Crystal; Space group; System; Functional; Remark; Result
CaCu2As3Pd4; I-4m2, no. 119; -; ML-r2SCAN; -; estimated band gap Eg 0.00 eV
Ge/In0.125Al0.0625Ga0.8125As0.4375P0.5625 on a (001) In0.5Ga0.5P substrate; -; -; ML-HSE06+SOC; this method failed a lab check; conduction band step from Ge to In0.125Al0.0625Ga0.8125As0.4375P0.5625 0.24 eV
Co3IO8; P-42_1m, no. 113; -; ML-r2SCAN+rVV10; -; rigidity modulus 86 GPa
KTl2CuO2; P-62m, no. 189; -; ML-r2SCAN; -; formation enthalpy -0.84 eV per atom
CrMn; Pm-3m; -; ML-OFR2; -; estimated band gap Eg 0.00 eV
Rh alloyed with Al (T = 800 K); -; -; ML-r2SCAN; -; free energy of solute segregation to grain boundaries -0.17 eV
Pnma LaCrO3(001) contacted by Fm-3m Ir(110); -; -; ML-r2SCAN+rVV10 with HSE06 band edges; this method failed a lab check; n-type SBH 2.57 eV
I-4 Cu2ZnGeTe4(001) grown on R3m MoS2(0001); -; -; ML-r2SCAN+rVV10; this method failed a lab check; separation work 0.32 J/m²
Li2PtPd (100); P2_1/m, no. 11; -; ML-r2SCAN; -; surface energy σ 1.03 J/m²
GdGaSb3RhO9; R3c; interstitial Li, in the growth that favours it most; ML-r2SCAN with HSE06 band edges; further charges may be stable; energy of defect formation with the Fermi level at the gap centre 1.57 eV
YAg4Al8 (105); I4/mmm, no. 139; -; ML-r2SCAN; -; surface energy σ 1.02 J/m²
Pd2TcSc (221); Cmcm, no. 63; -; ML-r2SCAN; -; work function Φ 4.25 eV
monolayer PdSe2 on a Mo(110) electrode; -; -; ML-r2SCAN+rVV10; -; unrelaxed W_sep 4.63 J/m²
Ti3MnIn3BrF16; I222, no. 23; -; ML-HSE06; -; estimated band gap Eg 2.73 eV
Cs4Br2O3S; Pm; -; ML-r2SCAN; -; r2SCAN-calculated ε_inf 2.56
NbMoSe4; P-6m2, no. 187; neutral Se vacancy, at the Se-rich extreme; ML-r2SCAN; -; formation energy E_f 2.68 eV